- Pd2CuCa3 (Pnma, No. 62): ML-r²SCAN ρ·λ 29.4 ×10⁻¹⁶ Ω m²
- Ni5Co2AlPu (Pmc2_1, No. 26): ML-r²SCAN elastic constant C33 255 GPa